YCu6Sb (space group P4/mmm); ML-r2SCAN; bulk modulus divided by modulus of rigidity 2.99
P4/nmm PbBrF(001) on I4/mmm Ca4P2O(001); ML-r²SCAN+rVV10 with HSE06 band edges; conduction-band edge of PbBrF above that of Ca<sub>4</sub>P<sub>2</sub>O -1.48 eV
Rb<sub>2</sub>Ba<sub>11</sub>In<sub>3</sub>Sb<sub>3</sub>O<sub>21</sub> (space group No. 1); ML-r2SCAN; average LO phonon energy 42.3 meV
Zn3CoIr2Al3 (space group P-62m); ML-r2SCAN; θ<sub>CW</sub> 5 K
Ga<sub>2</sub>S<sub>3</sub> (space group No. 141), point defect Mg<sub>Ga</sub>, in the growth that favours it most; ML-r²SCAN with HSE06 band edges (remark: further charges may be stable); charge-state 0 formation energy (E<sub>F</sub> at the VB maximum) 1.06 eV
MgGeS<sub>2</sub> (space group No. 164); ML-r2SCAN; modulus of elasticity in tension 105 GPa
fcc Al(100) deposited on cubic Ho<sub>2</sub>O<sub>3</sub>(100); ML-r²SCAN+rVV10; interface dipole (ID) 1.61 eV
NiMn(PO<sub>4</sub>)<sub>2</sub> (space group No. 12); ML-HSE06; estimated min. direct gap 2.37 eV